Note: every value here is a machine-learned estimate of the named method's result; none was calculated or measured. Some random noise has been added.

The table lists the surrogate HSE06 binding energy Eb (neutral pair from neutral constituents, positive if bound) for a pair made of a tantalum-for-cerium substitution and a zinc interstitial defect in ceria (cerium(IV) oxide) (No. 225) as 1.4 eV.
We consider In on Ge's site next to interstitial Mn in diamond-cubic Ge (Fd-3m), for which the surrogate HSE06 pair binding energy (positive = bound) for neutral pair from neutral constituents is about 1.0 eV.
Result for an interstitial Co atom trapped by the N4V complex in diamond-cubic Ge (Fd-3m), surrogate HSE06 level, neutral-interstitial binding energy: 0.62 eV.
Within the surrogate r²SCAN approximation, the segregation energy for the Zn-on-Si substitution where YRh (relaxed from COD 2310893) meets Si(100) (remark: an idealized interface) takes the value -1.9 eV.
Next is Nb on Si's site next to interstitial Au in zinc-blende SiGe (F-43m, an ordered alloy), where surrogate HSE06 puts the binding energy E_b (neutral defects, energy cost of separating the pair) at about 1.58 eV.
Surrogate HSE06 binding energy (positive if they attract) (between neutral defects) for Te on O's site next to Te on O's site in ceria (CeO2) (Fm-3m): 0.75 eV.
In the case of a vacant Ga site next to W substituting for Ga in 3C-GaP, the binding energy (neutral defects, energy cost of separating the pair) from surrogate HSE06 is 0.9 eV.
In the surrogate r²SCAN description of a substitutional N atom at the interface of Si(111) with an overlayer of Zr2Cu (remark: an idealized interface), the segregation energy (final minus initial energy as the dopant leaves the semiconductor interior for the best interface site) is -2.50 eV.
